We used a machine-learned model to estimate what the named method would give for every value below; these are not calculations or measurements. Some random noise has been added.

For interstitial Cr next to interstitial Zr in zinc-blende InP (F-43m), the E_bind for neutral pair from neutral constituents (energy cost of separating the pair) expected from estimated HSE is 1.25 eV.
With estimated HSE, the pairing energy (energy released on pairing) for neutral defects for the P–S complex (P_N–S_i) in h-boron nitride (P63/mmc) is 2.84 eV.
With exchange and correlation described by estimated HSE, the association energy (neutral pair from neutral constituents, positive means attraction) for tin-site niobium neighboring platinum at an interstitial site in α-SnO is about 1.8 eV.
With exchange and correlation described by estimated HSE, the binding energy (positive if they attract) (between neutral defects) for the (Sb_Te–Se_Te) defect complex in cubic CdTe is 0.3 eV.
For an interstitial B atom paired with an interstitial Ru atom (B_{i}–Ru_{i}) in 4H-silicon carbide, estimated HSE gives the complex binding energy (neutral pair from neutral constituents, energy cost of separating the pair) as 2.2 eV.
